A fitted model's guesses for materials that may not exist.

Calculations on zirconium titanium phosphorus oxide glass (Ti/(Zr+Ti+P) = 0.35, P/(Zr+Ti+P) = 0.08) with ML-r²SCAN+rVV10 (remark: a learned potential made the glass) yield a ρ of 4.69 g/cm³.

With ML-r²SCAN+rVV10, we obtain for silicon hafnium aluminum oxide glass (Hf/(Si+Hf+Al) = 0.31, Al/(Si+Hf+Al) = 0.3) (remark: a learned potential made the glass) a ρ of 4.76 g/cm³.

Calculations on silicon germanium aluminum yttrium oxide glass (Ge/(Si+Ge+Al+Y) = 0.21, Al/(Si+Ge+Al+Y) = 0.19, Y/(Si+Ge+Al+Y) = 0.16) with ML-r²SCAN+rVV10 (remark: a learned potential made the glass) yield a ρ of 3.28 g/cm³.

With ML-r²SCAN+rVV10, we obtain for lanthanum zirconium tantalum titanium oxide glass (La<sub>0.8</sub>Zr<sub>0.09</sub>Ta<sub>0.07</sub>Ti<sub>0.04</sub>O<sub>1.635</sub>) (remark: a learned potential made the glass) a ρ of 6.29 g/cm³.

With ML-r²SCAN+rVV10, we obtain for amorphous Mo66Bi25B9 oxide (remark: a learned potential made the glass) a ρ of 5.65 g/cm³.

Calculations on Se-Ga-W glass (20 at.% Ga and 5 at.% W, balance Se) with ML-r²SCAN+rVV10 (remark: a learned potential made the glass) yield a ρ of 4.65 g/cm³.

Calculations on amorphous P35As31Te34 with ML-r²SCAN+rVV10 (remark: a learned potential made the glass) yield a ρ of 4.67 g/cm³.

With ML-r²SCAN+rVV10, we obtain for tin zinc aluminum indium oxide glass (Zn/(Sn+Zn+Al+In) = 0.19, Al/(Sn+Zn+Al+In) = 0.14, In/(Sn+Zn+Al+In) = 0.13) (remark: a learned potential made the glass) a ρ of 6.14 g/cm³.

With ML-r²SCAN+rVV10, we obtain for amorphous Ta60Si34Ti6 oxide (remark: a learned potential made the glass) a ρ of 5.55 g/cm³.

With ML-r²SCAN+rVV10, we obtain for AlSiZrON glass (19.9 at.% Al, 16.2 at.% Si, 5.4 at.% Zr, 29.2 at.% O and 29.2 at.% N) (remark: a learned potential made the glass) a ρ of 3.41 g/cm³.

With ML-r²SCAN+rVV10, we obtain for amorphous Y60Ta40 oxide (remark: a learned potential made the glass) a ρ of 6.65 g/cm³.

With ML-r²SCAN+rVV10, we obtain for Te-As-Ge-S glass (29 at.% As, 20 at.% Ge and 16 at.% S, balance Te) (remark: a learned potential made the glass) a ρ of 4.75 g/cm³.